Estimates for ideal, clean interfaces

film of cubic RhSi(110) on rhombohedral NaScO2(10-14) by ML-estimated r2SCAN+rVV10 (remark: this method failed a lab check: work of separation) -> ideal work of separation 1.1 J/m²
film of hexagonal Ru(0001) on tetragonal Hf2Si(001) by ML-estimated r2SCAN+rVV10 -> ideal work of separation 5.11 J/m²
Pm-3m Na3OCl(100) on Pca21 ZrO2(100) by ML-estimated r2SCAN+rVV10 -> ideal work of separation 1.51 J/m²
film of tetragonal Hf2Si(101) on tetragonal Ba2OTe(001) by ML-estimated r2SCAN+rVV10 (remark: this method failed a lab check: work of separation) -> ideal work of separation 0.9 J/m²